Learned estimates of DFT results for possibly hypothetical materials

Q: What does ML-DFT-r2SCAN give for the C–H exchange defect in C5H10N10O2 in P-1 (charge: 0)?
A: The energy to exchange two nearby atoms is 0.96 eV.

Task: estimate the ML-r2SCAN+rVV10 with HSE06 band edges result for a ZnSnAs2(100)/tetragonal PbTiO3(100) stack.
Answer: valence offset (film less substrate) 1.59 eV

Q: What does ML-r2SCAN+rVV10 give for Tl2AgFeGa2Te6 in Pccm?
A: The bulk modulus is 28.8 GPa.

Q: What does ML-DFT-r2SCAN give for Hf2ZrSn9O24 in P-1?
A: The hole mass is 2.26 m_e.

Task: estimate the ML-r2SCAN+rVV10 result for Cd(0001) on VB(111) (CrB structure) (remark: this method failed a lab check).
Answer: work of separation 1.92 J/m²

Q: What does ML-r2SCAN+rVV10 give for a Rb6PbSe4(10-10) slab in P6_3mc?
A: The ionization energy is 2.67 eV.

Task: estimate the ML-HSE06+SOC result for the Ga0.5625Al0.4375N/In0.25Al0.625Ga0.125N heterojunction, (0001) orientation, at the in-plane lattice constant of GaN (remark: this method failed a lab check).
Answer: electron barrier from the first layer into the second -0.53 eV

Task: estimate the ML-r2SCAN+rVV10 result for a-Sc0.44B0.35Zr0.21O0.72N0.59 (remark: a learned potential made the glass).
Answer: Young's modulus 126 GPa

Task: estimate the ML-DFT-r2SCAN result for a dilute Mg impurity in Ti in P6_3/mmc.
Answer: heat of solution from its element 0.65 eV

Task: estimate the ML-r2SCAN+U result for BiSnIn2O6 in R3 (temp. 300 K).
Answer: isotopically pure lattice thermal conductivity 3.05 W/(m K)

Task: estimate the ML-DFT-HSE06 result for a F interstitial (F_{i}) in BaBF5 in C2/c (remark: further charges may be stable).
Answer: transition level above valence band (0/-1) 2.52 eV

Task: estimate the ML-DFT-r2SCAN result for amorphous Fe81P15Zr4 (remark: a learned potential made the glass).
Answer: formation energy -0.09 eV/atom

Task: estimate the ML-DFT-r2SCAN result for KNaCa2Cl6F36 in C2 (temp. 300 K).
Answer: isotopically pure lattice thermal conductivity 0.60 W/(m K)

Task: estimate the ML-RPBE result for a Mn7ZnIr3C2(111) slab in I4/mmm.
Answer: adsorption energy of NH2 by RPBE -0.46 eV

Q: What does ML-r2SCAN+rVV10 give for bilayer Nb2Te (remark: this method failed a lab check)?
A: The work of separation is 0.520 J/m².

Q: What does ML-DFT-r2SCAN give for BaReIrPdF12 in Pc?
A: The electronic permittivity is 3.16.

Task: estimate the ML-PBEsol+SOC result for NiRhSi2 in P2_1/m.
Answer: phonon-limited resistivity at 300 K 25.5 μΩ cm

Q: What does ML-r2SCAN with hybrid band edges give for an amorphous ScAl0.19O1.71/InAlAs2 stack (remark: a learned potential made the glass; this method failed a lab check)?
A: The electron barrier is 1.88 eV.

Task: estimate the ML-r2SCAN+rVV10 result for (CO2)(SO2F2) in Cmm2.
Answer: electron effective mass 2.66 electron masses

Task: estimate the ML-r2SCAN+rVV10 result for the monolayer PdSe2/Zn(10-10) interface.
Answer: unrelaxed work of separation 0.54 J/m²

Task: estimate the ML-DFT-r2SCAN result for CaPdF4 in P3.
Answer: bulk modulus 83 GPa

Task: estimate the ML-DFT-r2SCAN result for a crystalline YZrN2/amorphous HfSiO4 stack (remark: a learned potential made the glass; this method failed a lab check).
Answer: effective work function 3.62 eV

Q: What does ML-r2SCAN+rVV10 give for a-Ag8Sb4Te42Se46 (at.%) (remark: a learned potential made the glass)?
A: The density is 5.60 g/cm³.

Task: estimate the ML-r2SCAN+rVV10 result for CdInO(OH)2F in Cm.
Answer: bulk modulus 86 GPa

Task: estimate the ML-r2SCAN and r2SCAN+rVV10 result for BaAg2GeSe4 in I222.
Answer: electronic permittivity 7.13

Q: What does ML-r2SCAN+rVV10 give for the MgB7(010)/RuIn3(101) interface (remark: this method failed a lab check)?
A: The work of separation is 2.56 J/m².

Q: What does ML-r2SCAN and r2SCAN+rVV10 give for Rb2PtCl6 in Fm-3m?
A: The static dielectric constant is 5.14.

Q: What does ML-DFT-r2SCAN give for PrZnSbO in P4/nmm?
A: The electron effective mass is 0.248 electron masses.

Task: estimate the ML-r2SCAN+rVV10 result for amorphous Si60Al25Ca15 oxynitride with 32% N (remark: a learned potential made the glass).
Answer: density 2.81 g/cm³

Task: estimate the ML-r2SCAN+rVV10 result for a-(SiO2)0.513(BaO)0.297(GeO2)0.164(B2O3)0.026 (remark: a learned potential made the glass).
Answer: Young's modulus 51.9 GPa

Task: estimate the ML-r2SCAN+rVV10 result for TcTi2V2N3 in P6_3/mmc.
Answer: shear modulus 163 GPa

Q: What does ML-r2SCAN+rVV10 with HSE06 band edges give for a Ti2N(210) contact to Sb2Te3(0001) (remark: this method failed a lab check)?
A: The electron barrier is -0.17 eV.